ML-r²SCAN gives Ge<sub>3</sub>Sb<sub>3</sub>AsO<sub>12</sub> in Ima2 a formation energy of -1.5 eV/atom. ML-r²SCAN predicts that Y<sub>10</sub>NiAg<sub>3</sub> in P6<sub>3</sub>/mmc has a formation energy of -0.2 eV/atom. ML-r²SCAN predicts that WPt<sub>3</sub> in P-3m1 has a formation energy of -0.2 eV/atom. ML-r2SCAN+rVV10 gives Rb<sub>4</sub>In<sub>4</sub>Bi<sub>5</sub>As<sub>3</sub> in P1 a formation energy of -0.4 eV/atom.